C9H25IN3NaO in C2/m
functional: ML-r²SCAN+rVV10
electron effective mass: 0.9 electron masses